According to ML-r²SCAN+U, Na2CrNpO6 (space group I4/m) has a bulk modulus K of 124 GPa.
According to ML-r2SCAN, NbVGa (space group R-3) has a bulk modulus K of 169 GPa.
According to ML-r2SCAN, Ta2Mn5IrPt2 (space group F-43m) has a bulk modulus K of 173 GPa.
According to ML-r2SCAN, Na2Si2O5 (space group Cmme) has a bulk modulus K of 64 GPa.